{"compound": "Zr-Al-Mg-O glass (cation ratio Zr:Al:Mg = 85:12:3)", "method": "ML-r2SCAN+rVV10", "remark": "a learned potential made the glass", "mean bond length [Å]": 2.101}
{"compound": "Se-Si-Sb-As glass (13 at.% Si, 6 at.% Sb and 5 at.% As, balance Se)", "method": "ML-r2SCAN+rVV10", "remark": "a learned potential made the glass", "mean bond length [Å]": 2.381}
{"compound": "zirconium tantalum silicon titanium oxide glass (Zr0.65Ta0.17Si0.13Ti0.05O2.085)", "method": "ML-r2SCAN+rVV10", "remark": "a learned potential made the glass", "mean bond length [Å]": 2.054}
{"compound": "Sb-Sc-As glass (41 at.% Sc and 16 at.% As, balance Sb)", "method": "ML-r2SCAN+rVV10", "remark": "a learned potential made the glass", "mean bond length [Å]": 2.785}
{"compound": "amorphous Ge36Sb22Te35S7", "method": "ML-r2SCAN+rVV10", "remark": "a learned potential made the glass", "mean bond length [Å]": 2.693}
{"compound": "amorphous Se75Y25 oxide", "method": "ML-r2SCAN+rVV10", "remark": "a learned potential made the glass", "mean bond length [Å]": 2.007}
{"compound": "hafnium zirconium aluminum oxide glass (Hf0.57Zr0.35Al0.08O1.96)", "method": "ML-r2SCAN+rVV10", "remark": "a learned potential made the glass", "mean bond length [Å]": 2.098}
{"compound": "amorphous B57N24Si19 at 2.382 g/cm³", "method": "ML-r2SCAN+rVV10", "remark": "a learned potential made the glass", "mean bond length [Å]": 1.779}
{"compound": "hafnium aluminum tantalum oxide glass (Hf0.46Al0.43Ta0.11O1.84)", "method": "ML-r2SCAN+rVV10", "remark": "a learned potential made the glass", "mean bond length [Å]": 1.988}
{"compound": "Al-Se-As-Ge glass (27 at.% Se, 12 at.% As and 10 at.% Ge, balance Al)", "method": "ML-r2SCAN+rVV10", "remark": "a learned potential made the glass", "mean bond length [Å]": 2.420}
{"compound": "amorphous Hf52Zn38Cu10 oxide", "method": "ML-r2SCAN+rVV10", "remark": "a learned potential made the glass", "mean bond length [Å]": 2.076}
{"compound": "amorphous Ta70Cu30", "method": "ML-r²SCAN", "remark": "a learned potential made the glass", "mean bond length [Å]": 2.868}
{"compound": "amorphous Co69Si19Zr12", "method": "ML-r²SCAN", "remark": "a learned potential made the glass", "mean bond length [Å]": 2.593}
{"compound": "amorphous Si75C25 at 2.560 g/cm³", "method": "ML-r2SCAN+rVV10", "remark": "a learned potential made the glass", "mean bond length [Å]": 2.145}
{"compound": "Hf33.3Sr3.6Zr2.8O29.6N30.8 glass", "method": "ML-r2SCAN+rVV10", "remark": "a learned potential made the glass", "mean bond length [Å]": 2.187}
{"compound": "boron silicon zinc oxide glass (B0.53Si0.32Zn0.15O1.585)", "method": "ML-r2SCAN+rVV10", "remark": "a learned potential made the glass", "mean bond length [Å]": 1.558}